Machine-learning estimates for known or invented materials (not calculations).

crystal & space group & system & theory & predicted surface gap [eV] \\
\hline
(0001)-oriented BaGeO3 surface & No. 166 & - & ML-DFT (r2SCAN) & 2.58 \\
(110)-oriented Cs2PdI6 surface & No. 139 & - & ML-r2SCAN+rVV10 & 0.36 \\
Na2UO2(P2O7) & No. 33 & (120) surface & ML-DFT (r2SCAN) & 1.42 \\
(110)-oriented Sr6Bi2AsN surface & No. 225 & - & ML-DFT (r2SCAN) & 0.28 \\
(100)-oriented Sc2Ge2O7 surface & No. 14 & - & ML-DFT (r2SCAN) & 4.43 \\
HgCl2 & P-3m1 & (0001) surface & ML-r2SCAN+U+rVV10 & 2.56 \\
(01-15)-oriented Ba3Sb2Se8 surface & No. 166 & - & ML-r2SCAN+rVV10 & 0.92 \\
(211)-oriented Cd16Be3SnS20 surface & No. 82 & - & ML-DFT (r2SCAN) & 0.77 \\